Estimates, from a fitted model

For each compound: ML-estimated mean atomic volume [Å^3]; ML-estimated shear modulus μ [GPa]
Mo₄Ni₅Br₂O₁₂, 13.50 39.7
SrBC₂, 13.86 54
Si6NF5, 15.93 24.8
CsONb5H, 17.32 48.0
Ag₃In₂As₃O₁₂, 13.24 32.6
Fe₆Nd₂SiB₄, 12.13 91
MnCl₂O₁₀, 14.55 8.4
Ta₅Ge₃B, 15.10 120
Fe₃CaGe₂HO₉ (P2₁/c, #14), 11.17 49.0
LiSrNb₂O₇H, 11.90 55
Hg₆S₁₅Sn₂Te₅, 25.9 14.7
SrYb₂O₂, 21.3 33.8
Ca₁.₅Sr₀.₅ScSbO₆, 12.42 88
MgAgTbAs₂, 22.1 38.0
Mg₃Ba₂P, 31.2 18.4
BiH2C4O6 (P-1), 12.02 12.2
CuH4Ge3ON3, 12.35 23.5
Mn₃H₂CTeO₈, 11.63 28.0
CsPS₅, 28.5 6.5
CaYCu₀.₈Ag₀.₂S₃, 20.8 32.5
Al₇Li₄Na₂RbO₁₄ (P-1, #2), 11.68 45.6
C₅Br₆O₅, 20.5 5.6
TaCNCl4O, 23.7 6.9
Y₆Si₅B₂O₂₂, 11.53 77
Ca3Ba8F24, 17.11 30.8
H9Ge6NO4, 12.87 10.4
C4I2Li2N4Pt, 20.2 8.9
Mg₀.₀₃GaAgHg₁.₉₇Se₄, 26.3 16.4
GaAgK₂As₂, 27.3 16.2
Pr₇Mn₃BrO₁₃, 15.10 53
Re₄Sr₁₁O₂₄, 14.10 52
Bi₂CeO₃, 18.81 33.5